Estimates for ideal, clean interfaces

formula & theory & remark & ideal work of separation [J m-2] \\
\hline
TaSi$_2$(10$\bar{1}$0) on top of MnF$_2$(110) & ML-predicted r2SCAN+rVV10 & this method failed a lab check: work of separation & 1.51 \\